Crystal & Symmetry & Method & Figure of merit ρ$_{0λ}$ [×10⁻¹⁶ Ω m²] \\
\hline
Zr$_2$Pd$_{16}$RhSe$_{11}$ & Cm & ML-r2SCAN meta-GGA & 39.0 \\
LaPd$_3$ & P6$_3$/mmc & ML-r2SCAN meta-GGA & 26.4 \\
Mn2AlN6 & P-31m & ML-r2SCAN+U & 28.1 \\
CoPd4Rh3Au6 & P-1 & ML-r2SCAN meta-GGA & 12.7 \\
BaIrAg$_3$ & Imma & ML-r2SCAN meta-GGA & 25.4 \\
Pt5Cu2Ga & Pbam & ML-r2SCAN meta-GGA & 13.8 \\
Y$_2$Pd$_9$Ag & P4/mmm & ML-r2SCAN meta-GGA & 15.1 \\
La$_3$Ag$_3$Ga & C2/m & ML-r2SCAN meta-GGA & 24.6 \\